Machine-learning estimates, not calculations

ML-predicted r2SCAN run on wurtzite BeO, interstitial Ga atoms carrying total charge +3 finished: migration barrier = 1.59 eV
ML-predicted HSE06 run on zinc-blende GaP, complex of a single Be interstitial and a single Zr atom replacing Ga at nearest-neighbour separation finished: complex binding energy for total charge 0 = 0.61 eV
ML-estimated HSE06 run on m-ZrO2, Lu_Zr substitutional defect paired with the Ba_Zr substitutional defect at nearest-neighbour distance (remark: shallow levels aren't counted) finished: ε(-1/-3) referenced to the valence band edge = 1.89 eV
estimated HSE06 run on polar orthorhombic HfO2, Ti replacing a Hf atom beside Lu on the Hf site finished: binding energy in the neutral charge state = 0.24 eV